At the ML-r²SCAN+U level, Cr2PSiS6 (space group P1) shows a Debye temperature of the mean phonon frequency of 525 K.
At the ML-r2SCAN level, CaSi (calcium silicide) (space group Cmcm) shows a Debye temperature of the mean phonon frequency of 402 K.
According to ML-r2SCAN, PuCuTeO6 (space group Cmmm) has a Debye temperature of the mean phonon frequency of 664 K.
According to ML-r²SCAN+U, MgLaVF6 (magnesium lanthanum vanadium fluoride) (space group P312) has a Debye temperature of the mean phonon frequency of 491 K.
At the ML-r2SCAN level, Bi12SiO20 (space group I23) shows a Debye temperature of the mean phonon frequency of 545 K.
At the ML-r2SCAN level, Li2B2Te5 (space group Cmcm) shows a Debye temperature of the mean phonon frequency of 419 K.
According to ML-r²SCAN+U, MgV2O4 (magnesium vanadium oxide) (space group I41/a) has a Debye temperature of the mean phonon frequency of 766 K.
At the ML-r2SCAN level, BaS2C2N2 (space group C2/c) shows a Debye temperature of the mean phonon frequency of 852 K.
According to ML-r2SCAN, Na3AgS2 (space group Ibam) has a Debye temperature of the mean phonon frequency of 314 K.
At the ML-r2SCAN level, Sr4Sb4Te7Se7 (space group P-1) shows a Debye temperature of the mean phonon frequency of 195 K.
At the ML-r²SCAN+rVV10 level, Ni5S8 (nickel sulfide) (space group F-43m) shows a Debye temperature of the mean phonon frequency of 499 K.
At the ML-r2SCAN level, Y3NaSiS7 (space group P63) shows a Debye temperature of the mean phonon frequency of 439 K.
According to ML-r2SCAN, ZrCuGe (space group Pnma) has a Debye temperature of the mean phonon frequency of 327 K.
According to ML-r²SCAN+rVV10, CaSb2Te4 (space group R-3m) has a Debye temperature of the mean phonon frequency of 194 K.
According to ML-r2SCAN, Ca9K3O2 (space group C2/m) has a Debye temperature of the mean phonon frequency of 279 K.
According to ML-r2SCAN, cubic MoZnSr2O6 has a Debye temperature of the mean phonon frequency of 586 K.
According to ML-r²SCAN+U, Sn3Zn3Ca2SrO12 (space group P-1) has a Debye temperature of the mean phonon frequency of 618 K.
According to ML-r2SCAN, RhCaSbO6 (space group P312) has a Debye temperature of the mean phonon frequency of 705 K.
At the ML-r²SCAN+U level, Gd2NiO4 (gadolinium nickel oxide) (space group P42/ncm) shows a Debye temperature of the mean phonon frequency of 565 K.
At the ML-r2SCAN level, ZrTi3N4 (zirconium titanium nitride) (space group Cmmm) shows a Debye temperature of the mean phonon frequency of 713 K.
According to ML-r²SCAN+rVV10, CaI2 (space group Pnma) has a Debye temperature of the mean phonon frequency of 194 K.
According to ML-r²SCAN+rVV10, PtSe2 (space group C2/m) has a Debye temperature of the mean phonon frequency of 314 K.
At the ML-r²SCAN+rVV10 level, Al2Sn3Se6 (space group R3) shows a Debye temperature of the mean phonon frequency of 284 K.
According to ML-r2SCAN, RbGdMo2O8 (rubidium gadolinium molybdenum oxide) (space group P2/c) has a Debye temperature of the mean phonon frequency of 683 K.
According to ML-r2SCAN, NaKSb2Te2O12 (space group C2/m) has a Debye temperature of the mean phonon frequency of 738 K.
According to ML-r2SCAN, GaAlAu2 intermetallic (space group R-3m) has a Debye temperature of the mean phonon frequency of 249 K.
At the ML-r2SCAN level, Ba3Yb2MoO9 (barium ytterbium molybdenum oxide) (space group P-3m1) shows a Debye temperature of the mean phonon frequency of 531 K.
According to ML-r2SCAN, CdSb2Se6 (space group P-31m) has a Debye temperature of the mean phonon frequency of 246 K.
According to ML-r2SCAN, Ni4Mo5P (space group Pm-3n) has a Debye temperature of the mean phonon frequency of 405 K.
At the ML-r²SCAN+rVV10 level, Cu9Al2Be3Sc3Te15 (space group R3m) shows a Debye temperature of the mean phonon frequency of 313 K.
According to ML-r²SCAN+rVV10, K2ZnBr4 (potassium zinc bromide) (space group Pnma) has a Debye temperature of the mean phonon frequency of 193 K.
At the ML-r2SCAN level, PtGe2 (platinum germanide) (space group P4mm) shows a Debye temperature of the mean phonon frequency of 267 K.